crystal	space group	method	reflectance at a wavelength of 450 nm [%]
Hf₂Ti₃CuBi₅	R3̄m	ML-r2SCAN+rVV10	47.9
LaRuZn₂	Pnma	ML-r²SCAN	51.6
Mo₂FeAl	P4/mmm	ML-r²SCAN	56.4
NbVSe₈	P422	ML-r²SCAN	37.7
Ti₃Zn₇Ni₄Pd₂	I4/mmm	ML-r²SCAN	53.3
PrTiN₂	R3̄m	ML-r2SCAN+rVV10	30.2
Zr₅Te₃As	P6₃/mcm	ML-r²SCAN	42.4
Mg₄Sc	Imma	ML-r²SCAN	70.1